ML-DFT-r2SCAN predicts that Ba2PdGe2 (space group C2/m) (remark: probably metallic, and in good metals electrons carry most of the heat) has a minimal lattice thermal conductivity (k$_{min}$) of 0.382 W/(m·K). ML-DFT-r2SCAN predicts that SrAlGa (space group P63/mmc) (remark: probably metallic, and in good metals electrons carry most of the heat) has a minimal lattice thermal conductivity (k$_{min}$) of 0.681 W/(m·K). ML-DFT-r2SCAN predicts that SbTeSe (space group C2/m) has a minimal lattice thermal conductivity (k$_{min}$) of 0.311 W/(m·K). ML-DFT-r2SCAN gives Ca$_6$C$_5$ (space group C2/m, monoclinic) (remark: probably metallic, and in good metals electrons carry most of the heat) a minimal lattice thermal conductivity (k$_{min}$) of 0.86 W/(m·K). ML-r²SCAN+rVV10 gives Th$_2$Co$_2$In (space group Cmmm, orthorhombic) (remark: probably metallic, and in good metals electrons carry most of the heat) a minimal lattice thermal conductivity (k$_{min}$) of 0.525 W/(m·K). ML-DFT-r2SCAN predicts that ordered ScZnIn$_{0.5}$Al$_{1.5}$ (space group Cm, monoclinic) (remark: probably metallic, and in good metals electrons carry most of the heat) has a minimal lattice thermal conductivity (k$_{min}$) of 1.01 W/(m·K). ML-DFT-r2SCAN predicts that ZrCr$_6$P$_4$ (space group P$\bar{6}$m2, hexagonal) (remark: probably metallic, and in good metals electrons carry most of the heat) has a minimal lattice thermal conductivity (k$_{min}$) of 1.49 W/(m·K). ML-DFT-r2SCAN predicts that PrPtHg (space group R3m) (remark: probably metallic, and in good metals electrons carry most of the heat) has a minimal lattice thermal conductivity (k$_{min}$) of 0.398 W/(m·K). ML-DFT-r2SCAN predicts that Sr$_3$Si$_2$AgGe$_4$Pd$_6$ (space group R$\bar{3}$m, rhombohedral) (remark: probably metallic, and in good metals electrons carry most of the heat) has a minimal lattice thermal conductivity (k$_{min}$) of 0.645 W/(m·K). ML-r²SCAN+U predicts that B3Ti4(PO4)6 (space group P-1) has a minimal lattice thermal conductivity (k$_{min}$) of 1.73 W/(m·K). ML-DFT-r2SCAN gives PrTiGe (space group P4/nmm) (remark: probably metallic, and in good metals electrons carry most of the heat) a minimal lattice thermal conductivity (k$_{min}$) of 0.703 W/(m·K). ML-DFT-r2SCAN predicts that Sr2Zn3GaSi4 (space group P-4m2) (remark: probably metallic, and in good metals electrons carry most of the heat) has a minimal lattice thermal conductivity (k$_{min}$) of 0.826 W/(m·K). ML-DFT-r2SCAN predicts that Ba$_{27}$Si$_2$Bi$_{12}$H$_2$O$_{15}$ (space group P2$_1$/c, monoclinic) has a minimal lattice thermal conductivity (k$_{min}$) of 0.392 W/(m·K). ML-DFT-r2SCAN predicts that Y6Si13Ni3W3 (space group Pmmm) (remark: probably metallic, and in good metals electrons carry most of the heat) has a minimal lattice thermal conductivity (k$_{min}$) of 1.17 W/(m·K). ML-DFT-r2SCAN predicts that AgSO$_3$ (space group P2$_1$/c, monoclinic) has a minimal lattice thermal conductivity (k$_{min}$) of 0.507 W/(m·K). ML-DFT-r2SCAN gives Mg$_2$Pd$_2$In$_3$ (space group C2/m, monoclinic) (remark: probably metallic, and in good metals electrons carry most of the heat) a minimal lattice thermal conductivity (k$_{min}$) of 0.631 W/(m·K). ML-DFT-r2SCAN gives Ag$_2$MgTiTe$_4$ (space group I$\bar{4}$, tetragonal) a minimal lattice thermal conductivity (k$_{min}$) of 0.328 W/(m·K). ML-DFT-r2SCAN gives Ti4ZrIn (space group P4/mmm) (remark: probably metallic, and in good metals electrons carry most of the heat) a minimal lattice thermal conductivity (k$_{min}$) of 0.84 W/(m·K). ML-r²SCAN+rVV10 gives C$_9$H$_9$BRu$_6$O$_3$ (space group P6$_3$/m, hexagonal) a minimal lattice thermal conductivity (k$_{min}$) of 1.33 W/(m·K). ML-DFT-r2SCAN predicts that Y$_3$As$_2$Se (space group P$\bar{3}$m1, trigonal) (remark: probably metallic, and in good metals electrons carry most of the heat) has a minimal lattice thermal conductivity (k$_{min}$) of 0.767 W/(m·K). ML-DFT-r2SCAN gives Hf$_3$MgGa$_6$Ni$_2$Au$_6$ (space group P$\bar{3}$m1, trigonal) (remark: probably metallic, and in good metals electrons carry most of the heat) a minimal lattice thermal conductivity (k$_{min}$) of 0.644 W/(m·K). ML-r²SCAN+rVV10 gives Ag$_2$MgSiSe$_3$S (space group Cm, monoclinic) a minimal lattice thermal conductivity (k$_{min}$) of 0.509 W/(m·K). ML-r²SCAN+rVV10 gives Al$_2$SiTe (space group I$\bar{4}$2d, tetragonal) a minimal lattice thermal conductivity (k$_{min}$) of 0.746 W/(m·K). ML-DFT-r2SCAN predicts that InPd$_3$Al (space group P4mm, tetragonal) (remark: probably metallic, and in good metals electrons carry most of the heat) has a minimal lattice thermal conductivity (k$_{min}$) of 0.760 W/(m·K).